| crystal | symmetry | case | functional | remark | result |
|---|---|---|---|---|---|
| BaPdSnGe2 | I4mm | - | ML-HSE | - | estimated band gap 0.0 eV |
| largely disordered Re3Ba on amorphous ZrO2 | - | - | ML-r²SCAN | a learned potential made the glass; this method failed a lab check | effective work function 3.5 eV |
| (221)-oriented Ba2NpTiO6 surface | Fm-3m | - | ML-r2SCAN+U+rVV10 | - | surface energy 1.4 J/m2 |
| iron | Im-3m | Ge as a dilute alloying solute | ML-r²SCAN | - | heat of solution from its element -0.3 eV |
| (100)-oriented Sr4GaAgIr2 surface | I4/mmm | - | ML-r²SCAN | - | surface energy 0.6 J/m2 |
| PbTi gate on a-SiO2 | - | - | ML-r²SCAN | a learned potential made the glass; this method failed a lab check | effective work function 4.1 eV |
| hexagonal ruthenium(0001) grown on tetragonal zirconium silicon sulfide (001) | - | - | ML-r2SCAN+rVV10 | this method failed a lab check | work of separation 2.2 J/m² |
| Y7Zr3SnO16 | Cmmm | - | ML-GGA-PBEsol | - | phonon-limited resistivity at 300 K 72 μΩ cm |